Surrogate-model predictions

* CaAgP (10-10)/SnSe (100) (Pnma) junction: surrogate r2SCAN+rVV10 work of separation 1.02 J/m^2
* LaMg3 (111)/MgAg (110) junction: surrogate r2SCAN+rVV10 work of separation 1.81 J/m^2
* ZnCr2O4 (110)/BaZnF4 (010) junction: surrogate r2SCAN+rVV10 work of separation 0.91 J/m^2
* AgMg (110) in contact with Hf-terminated SrHfO3 (010) (orthorhombic perovskite type): surrogate r2SCAN+rVV10 (remark: this method failed a lab check: a work of adhesion's change between two substrates) work of separation 1.07 J/m^2